Estimates, from a fitted model

Columns: ML-estimated enthalpy of formation ΔH_f [eV/atom]; ML-estimated Debye temperature θ_D [kelvin]; ML-estimated shear modulus [gigapascals]
TbBiO3 is -2.53 288 44
CNi2O4 is -1.42 576 69
RbIr is 0.25 119 11
Zr2Ti3Sn10 is -0.42 296 55
Ti2Sc5 is -0.08 361 32
Zr3Ge is -0.62 283 59
Cs2Se is -1.32 114 5.8
Sr2NbO4 is -3.13 458 66
InCl3 is -1.40 166 7.8
Cs4CoBr6 is -1.71 123 6.4
NaSe13 (Fm-3c) is -0.10 158 9
Lu3AlO6 is -3.79 433 80
TaCu3 is 0.03 318 63
Zn5O2(AsO4)2 is -1.75 373 33
LiAlF4 is -3.72 602 48
AlHO is -2.04 698 52
Cs2Mo3SeO12 is -1.91 246 17
Yb2ClO2F5 is -2.91 255 23
SrP2H12CN2O11 is -1.47 368 14
FeCo19 is 0.01 449 77
LiH2BO3 is -1.95 462 19
Gd2Ga is -0.54 215 30
ZnH4(ClO)2 is -1.19 258 10
H1.9La0.8Tm0.2 is -0.71 345 41
KLaIrO4 is -2.19 330 42
AlAuBr6 is -0.75 111 4.9
BaCo2 is 0.14 169 16
MnCd3O4 is -1.51 361 50
Ca3Al4 (P63/m) is -0.32 417 31
Rb2NaYBr6 is -2.12 153 8
LaAl0.53Ni4.47 is -0.34 366 57
InGe (Pnma) is 0.01 206 23